Estimates for ideal, clean interfaces

Compound; Method; Remark; Separation work [J/m^2]
Pm-3m RuAl(110) on Pm-3n V3Sb(110); surrogate r2SCAN+rVV10; -; 4.8
P63/mmc Sr(10-11) on Fm-3m MgO(100); surrogate r2SCAN+rVV10; this method failed a lab check: work of separation; 0.3
Cmcm ScSi(010) on R-3m RbTbSe2(10-11); surrogate r2SCAN+rVV10; this method failed a lab check: work of separation; 0.7
tetragonal TaRu(110)/D03 LaMg3(111) junction; surrogate r2SCAN+rVV10; -; 2.7
face-centered cubic Pt(111)/hexagonal TaS2(0001) junction; surrogate r2SCAN+rVV10; -; 1.5
tetragonal Pt2Si(112)/hexagonal TiB2(10-12) junction; surrogate r2SCAN+rVV10; -; 3.6
R-3 Mo3Te4(01-12) on R-3m B(11-20); surrogate r2SCAN+rVV10; this method failed a lab check: work of separation; 1.4
monoclinic NbTe2(20-1)/hexagonal Ru(0001) junction; surrogate r2SCAN+rVV10; -; 1.9